triclinic Mn2FeAl8 in #2
functional: ML-r2SCAN
absorption of a small sphere in water (700 to 1350 nm): 3.72 μm²/μm³

orthorhombic Y2PtS in #63
functional: ML-r2SCAN
Young's modulus: 116 GPa

cubic TaIr7 in #225
functional: ML-r2SCAN
largest atomic moment: 0.304 μB

PdP2 in P21/c
functional: ML-LAK
density: 5.69 g/cm³

tetragonal La2Mg2Co in #123
functional: ML-r2SCAN
log moment slope with log volume: 5.25

rhombohedral VHf4Zr3N8 in #166
functional: ML-r2SCAN
permittivity at 633 nm (ε2): 8.0

ScIrNi4 in Cmcm
functional: ML-r2SCAN
interband ε2 (1 eV): 52.2

tetragonal CaIr4U4 in #86
functional: ML-r2SCAN
resistivity times mean free path along worst axis: 45.7 ×10⁻¹⁶ Ω m²

Co2FeB3 in Pnma
functional: ML-r2SCAN
magnetisation: 0.301 T

rhombohedral RhTe6Br3 in #167
functional: ML-r²SCAN shifted to the HSE06 gap+SOC
birefringence at long wavelengths: 0.35

monoclinic Fe5C6Te in #12
functional: ML-r2SCAN
rms Fermi velocity: 1.82 ×10⁵ m/s

monoclinic Gd4SiSnS5O5(24-1) in #15
functional: ML-r2SCAN
filled surface states above valence top: 0.357 eV

trigonal ordered MoTe1.5S0.5 in #156
functional: ML-r²SCAN+rVV10
electron mass (along c): 1.67 m_e

tetragonal TaIr5Al4 in #123
functional: ML-r2SCAN
interband ε2 (0.5 eV): 23.2

Ba8NbP3Cl4 in Fd-3
functional: ML-HSE06
predicted band gap with spin-orbit coupling: 0.63 eV

trigonal Sc4TiNi8Au7 in #156
functional: ML-r2SCAN
spin polarisation of current: 3 %

monoclinic CaLa2In in #12
functional: ML-r2SCAN
unscreened plasma energy of free electrons: 2.16 eV

rhombohedral Co2Si3Ni2IrPt2Rh in #166
functional: ML-r2SCAN
interband ε2 (5 eV): 8.19

hexagonal SmMgIn in #189
functional: ML-r2SCAN
rms Fermi velocity: 4.27 ×10⁵ m/s

rhombohedral Sr3In4O9 in #155
functional: ML-r2SCAN
strongest infrared line: 302 cm-1

Y2NbO6 in P212121
functional: ML-r2SCAN
density: 5.23 g/cm³

Ag2CdSnS4 in I-42m
functional: ML-r2SCAN
cohesive energy: 3.19 eV/atom

tetragonal Ba5Ga2Sn in #140
functional: ML-r2SCAN
elastic constant (C12): 15 GPa

tetragonal BaAg2I4 in #88
functional: ML-r2SCAN
strongest infrared line's intensity: 137 km/mol

monoclinic RbCr2F7 in #10
functional: ML-HSE06
reflectance below the gap: 0.0408

trigonal RbPbLaBr6 in #163
functional: ML-r²SCAN+rVV10
predicted least direct gap with spin-orbit coupling: 3.69 eV

tetragonal Sr2ScCu2O4Cl2 in #139
functional: ML-r2SCAN
states at Fermi level with spin-orbit coupling: 0.153 per eV per atom

tetragonal Ga12Pd2RuAu2 in #123
functional: ML-r2SCAN
elastic constant (C11): 139 GPa

monoclinic Cu2GeTe3 in #9
functional: ML-r²SCAN+rVV10
permittivity at 633 nm (ε2): 8.2

cubic Nb3Zn3N in #227
functional: ML-r2SCAN
volume: 14.0 Å³/atom

BaB2Se4 in Cccm
functional: ML-r²SCAN+rVV10
universal anisotropy index: 1.91

rhombohedral CdPd(BO3)2 in #148
functional: ML-r2SCAN
distance to the next valence band: 0.167 eV